Surrogate-model predictions

crystal & symmetry & case & method & remark & result \\
\hline
4H-silicon carbide & - & gallium-fluorine pair (Ga$_{\mathrm{C}}$–F$_{\mathrm{i}}$) & surrogate HSE & shallow levels aren't counted & (-/0) thermodynamic transition level above the valence band edge 1.53 eV \\
monoclinic hafnium oxide & P2$_{1}$/c & barium-lanthanum pair (Ba$_{\mathrm{Hf}}$–La$_{\mathrm{Hf}}$) & ML-predicted HSE & - & association energy (positive means attraction) for E$_{F}$ at midgap -0.08 eV \\